Surrogate-model predictions

| Compound | System | Method | Activation energy for migration [eV] |
|---|---|---|---|
| WS2 | Li_int with charge +1, bulk 2H | estimated r2SCAN | 0.63 |